Approximate values from a learned model

Formula, Space group, System, Method, Result
MnAu3Zn, P21/m, (100) surface, ML-r²SCAN, γ_surf 1.07 J m⁻²
barium praseodymium tantalum hydride Ba₃Pr₂Ta₃H₂₇, Pc, -, ML-r²SCAN, hole effective mass m_h* 2.34 m₀